Values estimated by a neural network for possibly hypothetical materials.

Task: estimate the ML-DFT (r2SCAN) result for a Si3Mo/HfO2 stack, with 7 O/nm² at the interface (remark: a learned potential made the glass; this method failed a lab check).
Answer: effective work function 3.90 eV